Ra₄ZnO₅ (312̄) (C2/m); ML-DFT (r2SCAN); ionisation energy 2.94 eV
Bi₂CdS₄ (1̄12) (P1̄); ML-r2SCAN+D4; ionisation energy 5.58 eV
Cs₂HgAlBr₅ (105) (I4mm); ML-r2SCAN+rVV10; ionisation energy 5.83 eV
Sr₂Ta₂O₇ (102̄) (P2₁/c); ML-DFT (r2SCAN); ionisation energy 5.49 eV
Sr3SbBO3 (P63/mmc), (11-28) surface; ML-r2SCAN+rVV10; ionisation energy 3.34 eV
ZrS₃ (101) (P2₁/m); ML-r2SCAN+rVV10; ionisation energy 6.11 eV
MgTe (101) (P4₂nm); ML-DFT (r2SCAN); ionisation energy 5.97 eV
Cu7(CN2)6(OH)F (Cm), (010) surface; ML-r2SCAN+rVV10; ionisation energy 5.85 eV
CeTa₄GaN₉ (131) (Amm2); ML-DFT (r2SCAN); ionisation energy 5.20 eV
SrGe₂O₅ (010) (Cmcm); ML-DFT (r2SCAN); ionisation energy 5.94 eV
MoB₃O₆ (001) (P1̄); ML-DFT (r2SCAN); ionisation energy 5.56 eV
Ag₃Cl₂F (112) (I4/mmm); ML-DFT (r2SCAN); ionisation energy 6.23 eV
CrTiO₃ (0001) (R3̄); ML-DFT (r2SCAN); ionisation energy 3.68 eV
Na4SbAs3Br18F6 (Cc), (010) surface; ML-r2SCAN+D4; ionisation energy 7.07 eV
In₂AlN₃ (110) (Cm); ML-DFT (r2SCAN); ionisation energy 5.43 eV
LiGaS₂ (0001) (P3m1); ML-r2SCAN+rVV10; ionisation energy 5.06 eV
CaIr(HTaO4)(TaO4)·2H2O (P21), (001) surface; ML-r2SCAN+rVV10; ionisation energy 4.99 eV
ZrRuTe (F-43m), (110) surface; ML-r2SCAN+rVV10; ionisation energy 3.82 eV
Mg2OSe (I-42d), (102) surface; ML-DFT (r2SCAN); ionisation energy 5.61 eV
SrCuO2 (Cmcm), (010) surface; ML-r2SCAN+U+rVV10; ionisation energy 3.39 eV
BaZr(AsO4)2 (P-3m1), (0001) surface; ML-DFT (r2SCAN); ionisation energy 5.56 eV
RaZnP₂O₇ (1̄11) (P1̄); ML-DFT (r2SCAN); ionisation energy 6.87 eV
ZrGe₂O₆ (310) (Pnnm); ML-DFT (r2SCAN); ionisation energy 7.78 eV
orthorhombic Tl₂Cd₂(SO₄)₃ (011); ML-DFT (r2SCAN); ionisation energy 6.87 eV